Machine-learning estimates, not calculations

| Crystal | Functional | Remark | Work of separation [J/m2] |
|---|---|---|---|
| La(001) on MoSi-ended Mo3Si(001) (A15 structure) | surrogate r2SCAN+rVV10 | this method has passed no lab check, and failed one on pairs that react | 2.9 |